Estimates, from a fitted model

# ML-estimated lattice constant a [Å]; ML-estimated Debye temperature [K]
ZrAl0.95Mg0.05Ni2 (Fm-3m): 6.39 307
EuRh2Ge2 (I4/mmm): 4.145 253
K2TmAgCl6 (P4/nbm): 10.35 181
Cs2Li2S4Ti (P4_2/mcm): 6.88 217
MgSnRh2 (I4/mmm): 5.181 353
ScAl13 (Fm-3c): 9.84 477
NaTi2SiH4S9 (P42/mcm): 8.62 267
SmMn2Si0.9B1.1 (I4/mmm): 4.115 465
Al8Fe17Co17Sb8Os17Pd33 (Fm-3m): 5.234 297
Cd2Co0.3Nb0.7O4 (I4/mmm): 6.66 363
YLu2BrO4 (P4/mmm): 4.214 317
Sr3Cr0.9In0.1N3H0.22 (P6_3/m): 9.39 325
CaAs1.5P0.5O6 (P-31m): 5.367 520
K0.05Cs0.95AlH8N4 (P4/n): 8.08 340
Na3InF6 (Fd-3): 9.48 357
Sr8Ga15.22Si27Ge3.78 (Pm-3n): 9.98 358
Hf3Al0.63Si1.37 (P4/mbm): 7.30 331
EuPd2P0.3As1.7 (I4/mmm): 4.362 224
LiCoBrO6 (P312): 4.651 389
Sr5Dy8Mn4O21 (I4/m): 9.30 386
Cu1.78S0.1Se0.9 (Fm-3m): 7.31 203
Sr0.69Li3Ca0.31MnN3 (R-3): 6.056 519
AuNiH2 (P-3m1): 3.378 272
K3NaFeBr6 (R-3c): 11.56 171
NaPMnS4 (I4/mcm): 8.59 264
Mn7.85Fe1.15S8 (Fm-3m): 7.34 336
Gd6SO12 (R-3): 9.98 381
Cr0.3V0.7O2 (P4_2/mnm): 4.329 635
Cs3Sb2Au3 (R-3m): 7.00 110
Nd2O2CN2 (P-3m1): 3.879 294
GeWAg6O8 (I4_1/amd): 8.00 234
B2Co3Nb0.01Zr0.99 (P6/mmm): 4.890 672